Estimates, from a fitted model

# ML-estimated lattice thermal conductivity [W/mK]; ML-estimated melting point [K]; ML-estimated room-temperature thermal conductivity [W/(m K)]; ML-estimated formation enthalpy [eV/atom]
Dy2Os12P7 [P-6], 6.1 2200 11 -0.45
Nb0.3Fe0.7, 12.2 1800 11 -0.12
RhGe0.1P2Hf0.9, 5.4 1800 7.5 -1.0
RuO3 (ruthenium trioxide), 14.1 1000 10 -0.8
Ca2ZnSb2, 1.38 1400 1.4 -0.9
ReSeO, 20.8 1700 12 -0.9
Sr5Al2As6, 1.37 1600 1.3 -1.1
Ca0.98Fe4Sb12.04Co0.04, 1.61 1100 1.8 -0.19
SnPdPt [F-43m], 1.48 1400 21 -0.55
Yb0.94Os0.06Fe3.94Sb12.07, 1.22 1100 1.5 -0.19
CoSn3, 2.10 960 14 -0.11
GaSb0.05As0.95, 20.7 1400 19 -0.39
Na0.93Ag0.07InTe2, 0.468 950 0.61 -0.65
Ge2TeS, 1.20 840 1.0 -0.24
YMoP4 [Pbam], 10.2 1700 7.2 -0.8
Pb5Te3, 0.87 830 1.4 -0.24
DyB3Rh, 14.2 2100 17 -0.70
Hf2La3Ir12, 4.47 2300 10 -0.67
HoCrSb3, 2.12 1300 9 -0.54
CoS1.7Se0.3, 10.3 1300 6.2 -0.52
KCdP, 2.73 1100 3.5 -0.48
Ga4Se3, 2.28 960 1.6 -0.59
ZnWC2, 17.9 2000 22 0.06
Zn0.6Co0.4S, 10.3 1500 4.5 -0.77
Tl3AlO3, 1.69 960 1.3 -1.5
MnSb2Te, 1.26 960 5.4 -0.26
SnSb2O4, 2.54 1100 2.3 -1.5
BaCd2N2, 4.34 1300 5.2 -0.24
Ag0.002Pr0.008Bi2Te2Se, 1.01 890 0.9 -0.22
Rb2MoBr6, 0.497 810 0.71 -1.3
CuIn0.68Al0.32Te2, 3.75 1100 2.5 -0.38
SrGeN2, 6.4 1800 6.8 -0.79